Estimated by a model fitted to DFT

ML-predicted DFT-r2SCAN predicts that interstitial Re diffusion in ZnO (charge state +1) has a migration barrier of 1.54 eV.
estimated DFT-r2SCAN gives interstitial Ru diffusion in AlAs (charge state 0) a migration barrier of 1.07 eV.
ML-predicted DFT-r2SCAN predicts that V(C)-mediated Hf(C) diffusion in diamond-cubic C (charge state -2) has a migration barrier of 8.54 eV.
ML-estimated DFT-HSE06 gives interstitial He diffusion in tetragonal ZrO₂ (charge state 0) a migration barrier of 1.2 eV.
estimated DFT-HSE06 predicts that interstitial F diffusion in rutile TiO₂ (charge state -1) has a migration barrier of 0.58 eV.
ML-predicted DFT-r2SCAN predicts that C migration by the interstitial mechanism in CdTe (F-43m) (zinc-blende, charge 0) has a migration barrier of 0.67 eV.
ML-predicted DFT-r2SCAN gives interstitial Co diffusion in bixbyite In₂O₃ (charge state +1) a migration barrier of 1.06 eV.
surrogate DFT-HSE06 gives As migration by the vacancy mechanism in HfO2 (P21/c) (monoclinic, on Hf's site, paired with a vacancy of Hf, charge -3) a migration barrier of 3.74 eV.
ML-estimated DFT-HSE06 predicts that V(Si)-mediated As(Si) diffusion in 3C-SiC (charge state -1) has a migration barrier of 4.24 eV.
estimated DFT-r2SCAN gives V(Ta)-mediated Mo(Ta) diffusion in rock-salt TaC a migration barrier of 5.14 eV.
estimated DFT-r2SCAN gives W migration by the interstitial mechanism in Cu2O (Pn-3m) (cuprite, charge +1) a migration barrier of 0.85 eV.
ML-DFT-r2SCAN gives Co migration by the interstitial mechanism in HfSiO4 (I41/amd) (zircon-type, charge +3) a migration barrier of 1.05 eV.
ML-estimated DFT-r2SCAN predicts that V(O)-mediated P(O) diffusion in wurtzite BeO (charge state -1) has a migration barrier of 5.02 eV.
surrogate DFT-r2SCAN gives V(Al)-mediated Lu(Al) diffusion in θ-Al₂O₃ (charge state -3) a migration barrier of 2.77 eV.
estimated DFT-r2SCAN gives Co migration by the interstitial mechanism in BN (F-43m) (zinc-blende, charge 0) a migration barrier of 0.95 eV.
ML-estimated DFT-HSE06 gives interstitial Nb diffusion in MgO (charge state +2) a migration barrier of 1.42 eV.